Machine-learning estimates for real and hypothetical materials (not calculations)

When NiZrCuAl [F-43m] is calculated with ML-r²SCAN, the shear modulus is 54 GPa.

We ran ML-r2SCAN+rVV10 with HSE06 band edges on a Ga2AsP(112) [zincblende (110)]/SiB3(010) junction and found that its valence offset (film less substrate) is 0.62 eV.